V4GaFe4Ni3Ru4 (#216) by ML-r2SCAN → spin polarisation of current 7 %
Mn2CrAl (#123) by ML-r2SCAN → spin polarisation of current 47 %
Mn3VTe8 (R-3m) by ML-r2SCAN+rVV10 → spin polarisation of current 31 %
AlNiB (Pmma) by ML-r2SCAN → spin polarisation of current 11 %
Cs2CuMnS4 (#70) by ML-r2SCAN+rVV10 → spin polarisation of current 100 %
Pd3Mn3Pt2 (Pmmm) by ML-r2SCAN → spin polarisation of current 21 %
Hf2NbCo (#123) by ML-r2SCAN → spin polarisation of current 1 %
MoMgNiPt (#119) by ML-r2SCAN → spin polarisation of current 6 %
Zr3MnRuAlO (#216) by ML-r2SCAN → spin polarisation of current 4 %
ScFeNi2Sb2 (#31) by ML-r2SCAN → spin polarisation of current 55 %
VPd2Pt4 (#12) by ML-r2SCAN → spin polarisation of current 2 %
Sc2Ni5C4 (#69) by ML-r2SCAN → spin polarisation of current 6 %
Sc4Mn5Ni6Bi6 (#129) by ML-r2SCAN → spin polarisation of current 27 %
MnNi2Au9 (#123) by ML-r2SCAN → spin polarisation of current 32 %
Ni2Ru3Pt15Rh4 (#26) by ML-r2SCAN → spin polarisation of current 0 %
Ni2PdGa3 (#123) by ML-r2SCAN → spin polarisation of current 20 %